ML estimates for possibly hypothetical materials

Sc₅ZnIn₃ [P6₃/mcm, #193] by ML-r²SCAN -> imaginary part of the interband dielectric function at 0.5 eV 57
Ba2IrZn3 [Fmmm] by ML-r²SCAN -> imaginary part of the interband dielectric function at 0.5 eV 48